# A fitted model's guesses for real and hypothetical materials (not calculations)

* Ag5TlSe [P4/nmm, #129]: ML-r²SCAN modulus of rigidity (G) 16.9 GPa
* PdZn4 [C2/c, #15]: ML-r²SCAN modulus of rigidity (G) 42.6 GPa
* Ti8Al3Co4Ni [R3, #146]: ML-r²SCAN modulus of rigidity (G) 72 GPa
* La3AgZn8 [R3m]: ML-r²SCAN modulus of rigidity (G) 20.1 GPa
* Sc4AlN3 [P63/mmc, #194]: ML-r2SCAN+rVV10 modulus of rigidity (G) 115 GPa
* NiPtMn4 [C2/m, #12]: ML-r²SCAN modulus of rigidity (G) 68 GPa
* TaVO5 [Cc, #9]: ML-r²SCAN modulus of rigidity (G) 41.9 GPa
* La5PtAg4 [P4/mmm]: ML-r²SCAN modulus of rigidity (G) 17.5 GPa
* Sr2Ti5AlGa4 [P-6m2]: ML-r²SCAN modulus of rigidity (G) 41.3 GPa
* tetragonal ThAs2: ML-r2SCAN+rVV10 modulus of rigidity (G) 50 GPa
* Sr5Pd2 [C2/m, #12]: ML-r²SCAN modulus of rigidity (G) 10.4 GPa
* AgC6O2N2H5S [P21/c, #14]: ML-r2SCAN+D4 modulus of rigidity (G) 7.2 GPa